Machine-learning estimates, not calculations

Crystal  Functional  Remark  Work of separation [J/m²]
P4₂/mnm IrO₂(100) with a Fd3̄m YRh₂(100) overlayer  ML-predicted r2SCAN+rVV10  -  4.56
P3̄m1 Tm₂O₂S(011̄1) with a Fm3̄m ZrO₂(111) overlayer  ML-predicted r2SCAN+rVV10  -  1.21
film of Cu(111) on AlN(101̄0) (wurtzite type)  ML-predicted r2SCAN+rVV10  this method failed its lab check  2.09
I4/mcm Ba₃SiO₅(110) with an I4̄ Cu₂ZnSnS₄(001) overlayer  ML-predicted r2SCAN+rVV10  -  1.5
Fm3̄m Li₃Sb(110) with a Fm3̄m K₂O(110) overlayer  ML-predicted r2SCAN+rVV10  -  1.1
film of Ga(010) on Al-terminated Ti₂AlC(0001) (211 MAX type)  ML-predicted r2SCAN+rVV10  this method has passed no lab check, and failed one on pairs that react  2.01
P63/mmc Tc(0001) on Pbcn W2C(101)  ML-predicted r2SCAN+rVV10  -  5.03
Fm3̄m RbF(100) with a Fm3̄m MgSe(100) overlayer  ML-predicted r2SCAN+rVV10  -  0.55
P4/nmm Ta2Se(001) on P21/c TaON(111)  ML-predicted r2SCAN+rVV10  this method failed a lab check: work of separation  0.44
film of Fe(110) on YF₃(010) (β-YF3 type)  ML-predicted r2SCAN+rVV10  this method failed a lab check: a work of adhesion's change between two substrates  0.64
P-6m2 TaN(10-11) on I41/amd LuPO4(110)  ML-predicted r2SCAN+rVV10  this method failed a lab check: work of separation  1.6
CoAl(110) on WB(110) (α-MoB structure)  ML-predicted r2SCAN+rVV10  this method has passed no lab check, and failed one on pairs that react  3.92
Cmcm CaAg(010) with a Fm3̄m Co₂MnSi(211) overlayer  ML-predicted r2SCAN+rVV10  -  2.46
Pnma Ir3Si4(100) on P4/nmm ZrSiSe(001)  ML-predicted r2SCAN+rVV10  -  0.86
Pm-3n Mo3Ge(110) on F-43m ZnSe(110)  ML-predicted r2SCAN+rVV10  this method failed a lab check: work of separation  2.16
Pnma Fe3C(010) on Pnnm OsP2(010)  ML-predicted r2SCAN+rVV10  this method failed a lab check: work of separation  3.83